Properties predicted by machine learning for real and hypothetical materials (not simulated directly):

Cr₄ZnMnN₂ [P-6m2, no. 187]
functional: ML-r2SCAN
rms electron group velocity at EF: 1.86 ×10⁵ m/s

BaYbCdP₂ [Cmc2₁, no. 36]
functional: ML-r²SCAN+rVV10
CIE L*: 63.6